Estimated by a model fitted to DFT

tetragonal tin monoxide, vacancy on the oxygen sublattice complexed with an arsenic-on-oxygen substitution (V<sub>O</sub>–As<sub>O</sub>); ML-predicted HSE06; binding energy (positive if they attract) (As_O(-1) + v_O(0) → As_O–v_O(-1)) 0.49 eV
3C-gallium phosphide, potassium-on-gallium substitution complexed with an indium-on-gallium substitution (K<sub>Ga</sub>–In<sub>Ga</sub>); ML-estimated HSE06 (remark: shallow levels aren't counted); transition level below conduction band (0/-1) 1.58 eV
ordered Hf<sub>0.5</sub>Zr<sub>0.5</sub>O<sub>2</sub> (space group Pc, no. 7), fluorine-on-oxygen substitution complexed with a boron-on-zirconium substitution (F<sub>O</sub>–B<sub>Zr</sub>), alloy in an ordered configuration; surrogate HSE06 (remark: shallow levels aren't counted); transition level above valence band (-2/-4) 5.41 eV
baddeleyite (zirconia), tungsten-on-zirconium substitution complexed with a selenium-on-oxygen substitution (W<sub>Zr</sub>–Se<sub>O</sub>); ML-predicted HSE06; binding energy (positive if they attract) (Se_O(-1) + W_Zr(-1) → Se_O–W_Zr(-2)) 0.89 eV
4H-silicon carbide, gallium-on-carbon substitution complexed with an arsenic-on-silicon substitution (Ga<sub>C</sub>–As<sub>Si</sub>); ML-HSE06 (remark: shallow levels aren't counted); transition level above valence band (+2/+1) 0.12 eV
monoclinic HfO2 (space group P21/c), interstitial Cr next to interstitial Cu; ML-HSE06; binding energy (positive if they attract) (Cr_i(+1) + Cu_i(+1) → Cr_i–Cu_i(+2)) 0.16 eV
rocksalt magnesium oxide, nitrogen-on-oxygen substitution complexed with a calcium-on-magnesium substitution (N<sub>O</sub>–Ca<sub>Mg</sub>); surrogate HSE06; binding energy (positive if they attract) (Ca_Mg(0) + N_O(+4) → Ca_Mg–N_O(+4)) 0.19 eV
rhombohedral lanthanum aluminate (space group R-3c, no. 167), lithium-on-lanthanum substitution complexed with a gallium-on-aluminum substitution (Li<sub>La</sub>–Ga<sub>Al</sub>); ML-HSE06 (remark: shallow levels aren't counted); transition level above valence band (+1/0) 0.34 eV